Machine-learning estimates, not calculations

Crystal & Theory & Remark & Result \\
\hline
BaSe$_3$(100) (P$\bar{4}$2$_1$m)/ZnCl$_2$(100) (Pna2$_1$) junction & ML-r2SCAN+rVV10 & - & separation work 0.71 J m⁻² \\
LiH(100) (Fm$\bar{3}$m)/Na$_3$OCl(100) (Pm$\bar{3}$m) junction & ML-r2SCAN+rVV10 & - & separation work 0.59 J m⁻² \\
V$_3$Sn(100) (Pm$\bar{3}$n)/W$_5$Si$_3$(100) (I4/mcm) junction & ML-r2SCAN+rVV10 & - & separation work 3.61 J m⁻² \\
Y$_2$C$_3$(100) (I$\bar{4}$3d)/NaInSe$_2$(10$\bar{1}$4) (R$\bar{3}$m) junction & ML-r2SCAN+rVV10 & this method failed a lab check: work of separation & separation work 1.55 J m⁻² \\
TiSi$_2$(001) (Fddd)/MgAg(100) (Pm$\bar{3}$m) junction & ML-r2SCAN+rVV10 & - & separation work 1.98 J m⁻² \\
Cmcm YGe(111) on P-3m1 Hf2N2S(01-11) & ML-r2SCAN+rVV10 & this method failed a lab check: work of separation & separation work 1.2 J m⁻² \\
Rh(111)/TiSi(210) & ML-r2SCAN+rVV10 & this method has passed no lab check, and failed one on pairs that react & ideal work of separation (W$_{sep}$) 4.81 J m⁻² \\
Ni(001)/PbWO$_4$(101) & ML-r2SCAN+rVV10 & this method failed a lab check: a work of adhesion's change between two substrates & ideal work of separation (W$_{sep}$) 1.02 J m⁻² \\
TiH$_2$(101) (I4/mmm)/Mo$_5$Si$_3$(101) (I4/mcm) junction & ML-r2SCAN+rVV10 & - & separation work 3.04 J m⁻² \\
FeAl$_6$(001) (Cmcm)/Bi$_2$Ru$_2$O$_7$(111) (Fd$\bar{3}$m) junction & ML-r2SCAN+rVV10 & - & separation work 3.31 J m⁻² \\
PdGe(011) (Pnma)/MoO$_2$(101) (P4$_2$/mnm) junction & ML-r2SCAN+rVV10 & - & separation work 1.46 J m⁻² \\
Ce(111) on InTaO4(010) (wolframite structure) & ML-r2SCAN+rVV10 & this method failed a lab check: a work of adhesion's change between two substrates & ideal work of separation (W$_{sep}$) 2.56 J m⁻² \\
Ta$_3$AlC$_2$(0001) (P6$_3$/mmc)/BaSb$_2$O$_6$(10$\bar{1}$1) (P$\bar{3}$1m) junction & ML-r2SCAN+rVV10 & this method failed a lab check: work of separation & separation work 3.21 J m⁻² \\
Fm-3m NdSb(100) on P63/mmc Pm(0001) & ML-r2SCAN+rVV10 & - & separation work 1.64 J m⁻² \\
Ge$_4$As$_2$Te$_7$(0001) (R$\bar{3}$m)/B(01$\bar{1}$2) (R$\bar{3}$m) junction & ML-r2SCAN+rVV10 & - & separation work 2.21 J m⁻² \\
Co$_2$B(110) (I4/mcm)/Co$_2$Si(001) (Pnma) junction & ML-r2SCAN+rVV10 & - & separation work 4.87 J m⁻² \\
ZrRu(111) (Pm$\bar{3}$m)/AlTi$_4$N$_3$(0001) (P6$_3$/mmc) junction & ML-r2SCAN+rVV10 & - & separation work 4.74 J m⁻² \\
P6/mmm SrAg5(0001) on P63/mcm Ta5N6(0001) & ML-r2SCAN+rVV10 & - & separation work 1.96 J m⁻² \\
P42/mnm RuO2(100) on Fm-3m TiN(100) & ML-r2SCAN+rVV10 & - & separation work 2.67 J m⁻² \\
RuAl(111) (Pm$\bar{3}$m)/MgI$_2$(0001) (P$\bar{3}$m1) junction & ML-r2SCAN+rVV10 & this method failed a lab check: work of separation & separation work 0.76 J m⁻² \\
HoRh(100) (Pm$\bar{3}$m)/Si(111) (Fd$\bar{3}$m) junction & ML-r2SCAN+rVV10 & this method failed a lab check: work of separation & separation work 4.2 J m⁻² \\
Nb$_4$O$_5$(100) (P4$_2$/nmc)/Bi(01$\bar{1}$2) (R$\bar{3}$m) junction & ML-r2SCAN+rVV10 & - & separation work 1.91 J m⁻² \\
Imm2 Cu2GeTe3(010) on P4/mbm Mo3B2(100) & ML-r2SCAN+rVV10 & - & separation work 2.52 J m⁻² \\
TiH$_2$(101) (I4/mmm)/Ca$_2$SiO$_4$(110) (Pnma) junction & ML-r2SCAN+rVV10 & this method failed a lab check: work of separation & separation work 0.29 J m⁻² \\